Surrogate-model predictions

α-germanium, P at a substitutional site next to the vanadium interstitial by ML-estimated HSE06 -> association energy ((P_Ge-vanadium_i)[1+] formed from P_Ge[1+] + vanadium_i[0], positive if bound) 0.25 eV